Ba₈Si₃SnSb₁₅Te₄ [#8] by ML-r2SCAN+rVV10 → ΔE_f with SOC -0.83 eV per atom
Ba₂LiI₅ [#71] by ML-r2SCAN+rVV10 → ΔE_f with SOC -1.84 eV per atom